Predictions of a model fitted to DFT for known or invented materials (not simulated directly):

With ML-r2SCAN+U, we obtain for SrTi2CuSnO8 [C2/m] a hole mass of 9.2 m_e. With ML-DFT-r2SCAN, we obtain for C13H17NO4S [P21] a hole mass of 12.0 m_e. Calculations on NaBaSb [P-62m] with ML-r2SCAN+rVV10 yield a hole mass of 0.43 m_e. Calculations on YAlH6 [R-3m] with ML-DFT-r2SCAN yield a hole mass of 0.62 m_e. Calculations on KBaLuH6 [P-6m2] with ML-r2SCAN+rVV10 yield a hole mass of 1.14 m_e. Calculations on Sr3Mo2O9 [R-3c] with ML-DFT-r2SCAN yield a hole mass of 3.3 m_e. With ML-DFT-r2SCAN, we obtain for AuNp(PO4)2 [P-1] a hole mass of 9.5 m_e. With ML-DFT-r2SCAN, we obtain for Pb3Ga3TaSi2O14 [P321] a hole mass of 2.20 m_e. With ML-DFT-r2SCAN, we obtain for Ca4Hf3PuN8 [R-3m] a hole mass of 0.84 m_e. With ML-DFT-r2SCAN, we obtain for SrYInS4 [P2_1/m] a hole mass of 0.80 m_e. With ML-r2SCAN+rVV10, we obtain for CsRbAg4F16 [P-1] a hole mass of 6.7 m_e. With ML-r2SCAN+rVV10, we obtain for C18H14ClN3O2S [P-1] a hole mass of 10.2 m_e. With ML-r2SCAN+rVV10, we obtain for Au2Hg2I4Br2·H2O [Pc] a hole mass of 1.34 m_e. Calculations on C3H6BiN9O [P2_1/c] with ML-r2SCAN+rVV10 yield a hole mass of 2.78 m_e. Calculations on C2H6CuISe [P2_1/c] with ML-r2SCAN+rVV10 yield a hole mass of 4.8 m_e. Calculations on LiSr2PuO6 [P2_1/c] with ML-DFT-r2SCAN yield a hole mass of 4.4 m_e. Calculations on Si16Cs13Cl [P-1] with ML-r2SCAN+rVV10 yield a hole mass of 5.8 m_e. With an ML model of a calculation of effective masses (r2SCAN on HSE06's structure, without spin-orbit coupling), we obtain for Al2LuAsN4 [Pmn21] a mean hole mass of 1.06 mₑ. Calculations on SrMg3GeN4 [Cm] with ML-DFT-r2SCAN yield a hole mass of 1.67 m_e. Calculations on C16H13NO [Fd-3m] with ML-r2SCAN+rVV10 yield a hole mass of 8.0 m_e. With ML-r2SCAN+U+rVV10, we obtain for CoTiF6 [C2/m] a hole mass of 24.0 m_e. Calculations on C15H17AgN2O2S [P-1] with ML-r2SCAN+rVV10 yield a hole mass of 7.7 m_e. Calculations on NaH12C7N5O5 [P-1] with ML-r2SCAN+rVV10 yield a hole mass of 10.2 m_e. With ML-DFT-r2SCAN, we obtain for Bi2FeSiS6 [R3] a hole mass of 5.0 m_e.